Surrogate-model predictions

Task: estimate the estimated HSE06 result for substitutional Lu on the Zn site with substitutional Zr on the Zn site as its nearest neighbour in wurtzite ZnO (P63mc).
Answer: pair binding energy for a Fermi level at the valence band's top -0.85 eV

Q: What does ML-estimated HSE06 give for the Be_In-Ti_Ga pair in InGaZnO4 (P2/m) (an ordered alloy)?
A: The neutral binding energy is 2.65 eV.

Task: estimate the ML-predicted HSE06 result for phosphorus on the carbon site beside nitrogen replacing a carbon atom in 3C-SiC.
Answer: binding energy of the pair in charge state +2 -0.44 eV

Task: estimate the ML-estimated r2SCAN result for Ca_Si + V_Si complex in NiSi2 (fluorite-type).
Answer: migration barrier 2.05 eV

Task: estimate the estimated r2SCAN result for Sn on the Si site paired with a Si vacancy in CoSi2 (Fm-3m) (fluorite-type).
Answer: kinetic barrier to long-range diffusion 2.11 eV

Q: What does surrogate HSE06 give for a Nb_Ga substitution paired with an extra, interstitial C atom in zinc-blende GaAs (F-43m)?
A: The stabilization energy of the pair in Nb_Ga(+2) + C_i(0) → Nb_Ga–C_i(+2) is 0.55 eV.

Task: estimate the ML-predicted HSE06 result for Fe on La's site next to P on La's site in hexagonal La2O3 (P-3m1) (remark: shallow levels aren't counted).
Answer: transition level above valence band (-4/-5) 4.95 eV

Q: What does ML-HSE06 give for the 1NN complex of substitutional Mg on the Al site with Sn substituting for Al in theta-Al2O3 (C2/m)?
A: The binding energy of the neutral pair is 5.28 eV.

Task: estimate the ML-HSE06 result for a nearest-neighbor pair of W at a Hf site and C at an O site in monoclinic HfO2.
Answer: binding energy (positive if they attract) (C_O(-2) + W_Hf(+1) → C_O–W_Hf(-1)) 2 eV

Q: What does estimated HSE06 give for S on O's site next to interstitial Cl in Si2N2O (Cmc21) (remark: shallow levels aren't counted)?
A: The E(-1/-3) − E_VBM is 6.5 eV.

Q: What does ML-estimated r2SCAN give for Ta(i) in charge state +1 in bulk 2H-MoS2?
A: The diffusion barrier is 1.47 eV.

Task: estimate the surrogate HSE06 result for a complex of Pt on the Ge site and Se in place of one Ge atom in germanium (remark: shallow levels aren't counted).
Answer: +2/+1 charge-state transition energy above the VBM 0.1 eV